Learned estimates of DFT results.

RhNi2Pt (P4/mmm)
functional: ML-DFT-r2SCAN
hyperbolic window width: 0.000 eV

InHfSc (I4/mmm)
functional: ML-DFT-r2SCAN
L* (CIELAB colour): 77.1

Zn<sub>3</sub>Mg<sub>4</sub>BaO<sub>8</sub> (Pna2<sub>1</sub>)
functional: ML-DFT-r2SCAN
Θ<sub>D</sub> from the first moment of the phonon DOS: 652 K

CaN<sub>2</sub>Ge<sub>2</sub> (I4/mmm)
functional: ML-DFT-r2SCAN
reflectivity for light of wavelength 633 nm: 31.6 %

La<sub>18</sub>Cu<sub>7</sub>Ni<sub>3</sub>P<sub>28</sub>Ir<sub>22</sub> (P-4m2)
functional: ML-DFT-r2SCAN
elastic modulus c<sub>66</sub>: 69.7 GPa

Rb₆O₅AsBr (F4̄3m)
functional: ML-r2SCAN+rVV10
energy of the next conduction band above the lowest one: 2.09 eV

Mg<sub>3</sub>SeO<sub>6</sub> (R3)
functional: ML-r2SCAN+U
Poisson coefficient: 0.252

CaCuScSe3 (Cmcm)
functional: ML-DFT-r2SCAN
ΔE to next VB (same spin): 0.014 eV

Ag<sub>2</sub>VO<sub>6</sub>As (P-1)
functional: ML-r2SCAN shifted to the HSE06 gap
E<sub>onset</sub> (direct absorption, α = 1/μm): 3.15 eV

Fe<sub>2</sub>MoO<sub>7</sub>Se (P2<sub>1</sub>/c)
functional: ML-r2SCAN+rVV10
elastic modulus c<sub>12</sub>: 50 GPa

PdBiNaF<sub>6</sub> (P4<sub>2</sub>nm)
functional: ML-r2SCAN shifted to the HSE06 gap
Abbe value: 27.7

Mo<sub>3</sub>Se<sub>2</sub>S<sub>4</sub> (P3m1)
functional: ML-r2SCAN+rVV10
n-type DOS effective mass: 1.92 m_0